Surrogate-model predictions for possibly hypothetical materials (not first-principles results):

[ML-DFT (r2SCAN)] amorphous La88Sr7Al5 oxide (remark: a learned potential made the glass): DC dielectric constant = 25.1
[ML-DFT (r2SCAN)] Pt6AgZn (P4/mmm): ω_p = 6.14 eV
[ML-r2SCAN+U and HSE06] PbNiSi2O6 (C2/c): static k value = 11.7
[ML-r2SCAN with HSE06 band edges] Ag2MgSiSe4 (I-4), vacant silver site, in the growth that favours it most (remark: further charges may be stable): midgap formation energy = 0.03 eV
[ML-HSE06 + SOC] GaAs/In0.5Ga0.5As0.3125P0.6875 interface on AlAs0.4375Sb0.5625(001) (remark: this method failed a lab check): valence band step from In0.5Ga0.5As0.3125P0.6875 to GaAs = 0.31 eV
[ML-DFT (r2SCAN)] amorphous SiO2/HfO2 gate stack with 75% Lu–25% Mo oxide dipole layer (remark: a learned potential made the glass; this method failed a lab check; the HfO2 is largely crystalline): Vth change = -0.153 V
[ML-r2SCAN+rVV10] CaSnGe2Se4 (P-4m2): enthalpy of formation = -0.72 eV/atom
[ML-RPBE] Y2ZnSnGe (Pmmn), (010) slab: RPBE-calculated adsorption energy E_ads for CO = -0.87 eV
[ML-RPBE] ScIr3B2 (P6/mmm), (10-11) slab: E_ads(H) from RPBE = -0.60 eV
[ML-r2SCAN+rVV10 with HSE06 band edges] NaMoGeP3 (P3m1), Dy on Ge's site, in the growth that favours it most (remark: further charges may be stable): midgap formation energy = 2.39 eV
[ML-DFT (r2SCAN)] MgHf on amorphous Al2O3 (remark: a learned potential made the glass; this method failed a lab check): gate electrode EWF = 3.41 eV
[ML-r2SCAN+rVV10] barium aluminum sulfide (R-3c), (10-14) slab, from the bulk band edges: ionization potential (IP) = 6.46 eV